Surrogate-model predictions

{"compound": "HfO2", "space_group": "Pca21", "system": "vacancy of Hf next to interstitial vanadium (V, which isn't a vacancy)", "method": "surrogate HSE06", "pairing energy (positive means attraction) for V_Hf^{×} + vanadium_i^{•••} → (V_Hf–vanadium_i)^{•••} [eV]": 2.36}
{"compound": "zircon-type ZrSiO4", "system": "As on O's site next to Be on Si's site", "method": "ML-HSE06", "remark": "shallow levels aren't counted", "transition level above valence band (+5/+3) [eV]": 1.02}
{"compound": "zinc-blende CdTe", "system": "one Cu atom in place of a host Cd atom next to the H_i defect", "method": "ML-predicted HSE06", "stabilization energy of the pair in Cu_Cd(-1) + H_i(+1) → Cu_Cd–H_i(0) [eV]": 0.74}
{"compound": "silicon", "system": "H on the Si site paired with a Si vacancy, q = -1", "method": "ML-r2SCAN", "migration barrier [eV]": 1.87}
{"compound": "monoclinic ZrO2", "system": "one Ba atom in place of a host Zr atom next to a single Be atom replacing Zr", "method": "surrogate HSE06", "remark": "shallow levels aren't counted", "transition level above valence band (0/-2) [eV]": 1.48}
{"compound": "bulk hexagonal BN", "system": "Au_int, q = 0", "method": "ML-estimated HSE06", "energy barrier for diffusion (excluding formation) [eV]": 0.19}
{"compound": "wurtzite GaN", "space_group": "P63mc", "system": "Hf at a site normally held by Ga directly beside a single Zn atom replacing Ga", "method": "ML-predicted HSE06", "pair binding energy for a Fermi level at the conduction band's bottom [eV]": 0.57}
{"compound": "beta-Ga2O3", "space_group": "C2/m", "system": "nearest-neighbour pair of substitutional Mn on the Ga site and S substituting for O", "method": "estimated HSE06", "binding energy (positive if they attract) (Fermi level at the conduction band's bottom) [eV]": 0.01}
{"compound": "rutile TiO2", "space_group": "P42/mnm", "system": "nearest-neighbour pair of a single Zn atom replacing Ti and one Re atom in place of a host Ti atom", "method": "ML-estimated HSE06", "stabilization energy of the pair in Re_Ti(+3) + Zn_Ti(0) → Re_Ti–Zn_Ti(+3) [eV]": 0.3}
{"compound": "θ-Al2O3", "space_group": "C2/m", "system": "zinc at an aluminum site next to interstitial nickel", "method": "ML-predicted HSE06", "binding energy associated with Zn_Al(0) + Ni_i(+2) → Zn_Al–Ni_i(+2) [eV]": 1.35}
{"compound": "bulk 2H-WSe2", "system": "As interstitial in charge state +1", "method": "surrogate HSE06", "migration enthalpy [eV]": 0.99}
{"compound": "SiC", "system": "Bi on the C site paired with a C vacancy carrying total charge +1, 3C", "method": "ML-predicted r2SCAN", "diffusion barrier [eV]": 6.4}